Estimated by a model fitted to DFT

Task: estimate the ML-HSE06 result for Mo on Hf's site next to interstitial O in baddeleyite-type HfO2.
Answer: binding energy (Fermi level at the host's own trapped hole's level) -1.52 eV